Q: What does ML-r²SCAN give for Pt₃Ag on ZrO₂, with 7 O/nm² at the interface (remark: a learned potential made the glass; this method failed a lab check)?
A: The gate electrode EWF is 6.10 eV.

Q: What does ML-r²SCAN give for largely disordered Ti3Ni on amorphous HfSiO4 (remark: a learned potential made the glass; this method failed a lab check)?
A: The gate electrode EWF is 3.91 eV.

Task: estimate the ML-r²SCAN result for RuV on ZrO₂ (remark: a learned potential made the glass; this method failed a lab check).
Answer: gate electrode EWF 4.14 eV

Task: estimate the ML-r²SCAN result for crystalline WAlCo2 on amorphous Al2O3 (remark: a learned potential made the glass; this method failed a lab check).
Answer: gate electrode EWF 4.24 eV

Task: estimate the ML-r²SCAN result for crystalline MoScN₂ on ZrO₂ (remark: a learned potential made the glass; this method failed a lab check).
Answer: gate electrode EWF 3.66 eV

Task: estimate the ML-r²SCAN result for largely disordered LaRu on HfO₂ (remark: a learned potential made the glass; this method failed a lab check).
Answer: gate electrode EWF 3.37 eV

Task: estimate the ML-r²SCAN result for crystalline V₃Os on Al₂O₃, with 7 O/nm² at the interface (remark: a learned potential made the glass; this method failed a lab check).
Answer: gate electrode EWF 4.64 eV

Q: What does ML-r²SCAN give for crystalline Nb3Ru on amorphous HfO2 with 2 O/nm² between them (remark: a learned potential made the glass; this method failed a lab check)?
A: The gate electrode EWF is 3.97 eV.

Task: estimate the ML-r²SCAN result for Cu₃Ta on Al₂O₃, with 2 O/nm² at the interface (remark: a learned potential made the glass; this method failed a lab check).
Answer: gate electrode EWF 4.38 eV

Q: What does ML-r²SCAN give for OsTa on HfSiO₄ (remark: a learned potential made the glass; this method failed a lab check)?
A: The gate electrode EWF is 4.26 eV.

Q: What does ML-r²SCAN give for HfSr on amorphous HfO2 (remark: a learned potential made the glass; this method failed a lab check)?
A: The gate electrode EWF is 3.26 eV.

Q: What does ML-r²SCAN give for crystalline NiOs on amorphous Al2O3 with 7 O/nm² between them (remark: a learned potential made the glass; this method failed a lab check)?
A: The gate electrode EWF is 6.00 eV.